- Bi(0001) on ZrO2(210) (polar orthorhombic hafnia structure): ML-r²SCAN+rVV10 with HSE06 band edges electron barrier 2.22 eV
- O$_6$V$_2$Zn (C2/m, #12), carbon substituting for oxygen: ML-r²SCAN with HSE06 band edges (remark: further charges may be stable) transition level above valence band (+1/0) 2.69 eV
- O$_8$P$_2$Ra$_3$ (R$\bar{3}$m, #166), (0001) surface plane: ML-r²SCAN ionization potential 4.28 eV
- a-Zr$_{0.7}$P$_{0.3}$Se$_{1.31}$N$_{0.56}$/monolayer tungsten diselenide heterojunction: ML-r²SCAN with hybrid band edges (remark: a learned potential made the glass; this method failed a lab check) electron barrier 0.38 eV
- AgAtBa$_{26}$Se$_{26}$ (R3m, #160): ML-HSEsol estimated band gap 2.66 eV
- Al$_4$Au$_4$Ni$_{15}$Sn$_4$ (P4/mmm, #123), (113) surface plane: ML-r²SCAN work function 4.77 eV
- ClCuS$_2$ (P3m1, #156), interstitial chlorine, in the growth limit that most favours this defect: ML-r²SCAN with HSE06 band edges (remark: further charges may be stable) formation energy with Fermi level in mid gap 1.26 eV
- FeGd$_3$Pd$_3$Te$_2$ (P2/c, #13), (010) surface plane: ML-r²SCAN work function 3.58 eV